Surrogate-model predictions for possibly hypothetical materials

## Ge/Si0.96875Ge0.03125 on Si0.5Ge0.5(001)
ML-HSE06 with spin–orbit coupling results
remark: this method failed a lab check
ΔEv (Ge relative to Si₀.₉₆₈₇₅Ge₀.₀₃₁₂₅): 0.8 eV

## monoclinic Er₂V₁₀O₁₅ [#5]
ML-DFT-r2SCAN results
clamped-ion permittivity ε∞ computed with the r2SCAN functional: 9

## tetragonal Ni₂Mo₃Ir₆Ru₃Au₃ [#115]
ML-DFT-r2SCAN results
modulus of rigidity: 118 GPa

## Zr2MoC3 [P-3m1]
ML-DFT-r2SCAN results
estimated energy band gap: 0.0 eV

## monolayer HfS₂ supported on Cr(100)
ML-r2SCAN+rVV10 with HSE06 band edges results
remark: this method failed a lab check
ΦBn: 0.6 eV

## amorphous Si₀.₇₂Al₀.₁₉Ge₀.₀₉O₁.₅₈₂N₀.₂₁₆
ML-r2SCAN+rVV10 results
remark: a learned potential made the glass
volumetric mass density: 2.6 g/cc

## rhombohedral HgGeO₃ (101̄1) surface [#148], from the bulk band edges
ML-DFT-r2SCAN results
IP: 7.4 eV

## InₓGa₁₋ₓAs (x = 0.1875)/ZnₓMg₁₋ₓTe (x = 0.75) heterojunction on ZnS₀.₀₆₂₅Te₀.₉₃₇₅(001)
ML-HSE06 with spin–orbit coupling results
remark: this method failed a lab check
ΔEc (Zn₀.₇₅Mg₀.₂₅Te relative to In₀.₁₈₇₅Ga₀.₈₁₂₅As): 1.4 eV

## RbBeCl3 [C2/m]
ML-r2SCAN and r2SCAN+rVV10 results
εs: 5.3

## amorphous Mg₅₅Nb₄₅
ML-DFT-r2SCAN results
remark: a learned potential made the glass; the modulus is about 15% above a fully relaxed glass's
elastic modulus: 67 GPa

## monolayer MoTe₂ supported on NiSi₂(111)
ML-r2SCAN+rVV10 results
unrelaxed work of adhesion: 0.4 J/m²

## Co4Ga3Cr2V3O16 [P1]
ML-DFT-r2SCAN results
E_form: -2.0 eV/atom